Approximate values from a learned model for possibly hypothetical materials (not calculations):

YFPd2Zn2 (R3) by ML-DFT (r2SCAN) => formation energy from the elements -1.2 eV per atom
CaCd4Mn2Te4Se3 (P3m1) by ML-r2SCAN+rVV10 => formation energy from the elements -0.8 eV per atom
Ca2Gd2O5 (Pccm) by ML-DFT (r2SCAN) => formation energy from the elements -3.4 eV per atom
Hg3GeTe2F6 (P-3m1) by ML-r2SCAN+rVV10 => formation energy from the elements -1.7 eV per atom